Values estimated by a neural network (not first-principles results).

## monoclinic La$_{2}$ZrTa$_{2}$Sn$_{3}$O$_{16}$ in Pc, no. 7
ML-r2SCAN+rVV10 results
remark: without LO-TO splitting
highest Γ-point phonon frequency: 819 1/cm

## cubic ThFe$_{4}$P$_{12}$ in Im-3, no. 204
ML-r2SCAN results
remark: without LO-TO splitting
highest Γ-point phonon frequency: 441 1/cm

## Cs3SbAsBr3O17 in Pmmn
ML-r2SCAN results
remark: without LO-TO splitting
highest Γ-point phonon frequency: 958 1/cm

## trigonal CoAl$_{2}$Se$_{4}$ in P-3m1, no. 164
ML-r2SCAN+rVV10 results
remark: without LO-TO splitting
highest Γ-point phonon frequency: 458 1/cm

## monoclinic ScVTe$_{2}$O$_{8}$ in P2$_{1}$/c, no. 14
ML-r2SCAN results
remark: without LO-TO splitting
highest Γ-point phonon frequency: 949 1/cm

## WMoSe3S in Pmn21
ML-r2SCAN+rVV10 results
remark: without LO-TO splitting
highest Γ-point phonon frequency: 428 1/cm

## monoclinic PdV$_{2}$Se$_{6}$ in C2/c, no. 15
ML-r2SCAN results
remark: without LO-TO splitting
highest Γ-point phonon frequency: 359 1/cm

## LuBAl2O6 in Pmn21
ML-r2SCAN results
remark: without LO-TO splitting
highest Γ-point phonon frequency: 1061 1/cm

## triclinic Na$_{4}$PbO$_{4}$ in P-1, no. 2
ML-r2SCAN results
remark: without LO-TO splitting
highest Γ-point phonon frequency: 584 1/cm

## HfV2O6 in Pmn21
ML-r2SCAN+U results
remark: without LO-TO splitting
highest Γ-point phonon frequency: 813 1/cm

## cubic Y$_{3}$Bi$_{5}$O$_{12}$ in Ia-3d, no. 230
ML-r2SCANh results
remark: without LO-TO splitting
highest Γ-point phonon frequency: 650 1/cm

## monoclinic LiHo$_{3}$Sn$_{2}$O$_{8}$F$_{2}$ in C2/c, no. 15
ML-r2SCAN results
remark: without LO-TO splitting
highest Γ-point phonon frequency: 717 1/cm

## rhombohedral LuY(BO$_{3}$)$_{2}$ in R-3, no. 148
ML-r2SCAN0 results
remark: without LO-TO splitting
highest Γ-point phonon frequency: 1274 1/cm

## orthorhombic V$_{3}$PtO$_{6}$ in Cmcm, no. 63
ML-r2SCAN results
remark: without LO-TO splitting
highest Γ-point phonon frequency: 710 1/cm

## triclinic La$_{11}$Nb$_{3}$O$_{24}$ in P1, no. 1
ML-HSE06 results
remark: without LO-TO splitting
highest Γ-point phonon frequency: 790 1/cm

## cubic Tl$_{3}$In$_{3}$Ga$_{6}$Te$_{8}$Se$_{4}$ in Pa-3, no. 205
ML-r2SCAN results
remark: without LO-TO splitting
highest Γ-point phonon frequency: 238 1/cm